Properties predicted by machine learning for real and hypothetical materials

According to ML-r2SCAN, CsK₂Ca₃H₉ [R-3m, No. 166] has an electron effective mass of 0.68 m_e.
At the ML-r2SCAN+U+rVV10 level, Rb₂NiBrCl₃ [Aea2, No. 41] shows an electron effective mass of 7.3 m_e.